Estimated by a model fitted to DFT

formula; functional; remark; work of separation W_sep [J m-2]
hexagonal GaN(10-10)/KCl(100) interface; ML-estimated r2SCAN+rVV10; -; 0.42
R-3m B13C2(01-12) on P6/mmm YCu5(0001); ML-estimated r2SCAN+rVV10; -; 4.05
P63/mmc Lu(10-10) on Pm-3m LaCd(110); ML-estimated r2SCAN+rVV10; -; 2.01
CaAg(111)/KBrO3(11-20) interface; ML-estimated r2SCAN+rVV10; this method failed a lab check: work of separation; 1.7